Neural-network predictions for possibly hypothetical materials.

crystal; space group; theory; ω_p [eV]
V6IrGe2; P-62m; ML-r2SCAN; 1.99